These calculated values have been blurred a little, so none is exact

polar orthorhombic HfO2, Ta in place of one Hf atom beside a C atom occupying an O site / approximate HSE06 (remark: some electrons of C_O–Ta_Hf(-5) may be the host's own; C_O–Ta_Hf(-5) may not be converged) / -3/-5 thermodynamic level (from VBM) 5.43 eV